Estimates for ideal, clean interfaces

monoclinic ScAl3N4(010) [wurtzite (11-20)] on top of orthorhombic Ag2SO4(001) by ML-predicted r²SCAN+rVV10 => ideal work of separation (W_sep) 1.5 J/m²